Estimated by a model fitted to DFT

o-HfO2 (Pca2_1, orthorhombic), complex of a substitutional silicon impurity at the hafnium site and interstitial lithium | estimated HSE06 hybrid DFT | binding energy (positive if they attract) (Si_Hf(-2) + Li_i(+1) → Si_Hf–Li_i(-1)): 1.28 eV
4H-SiC (P6_3mc, hexagonal), complex of a substitutional copper impurity at the silicon site and a carbon self-interstitial | surrogate HSE06 hybrid DFT | binding energy (positive if they attract) (Cu_Si(-2) + C_i(0) → Cu_Si–C_i(-2)): 1.83 eV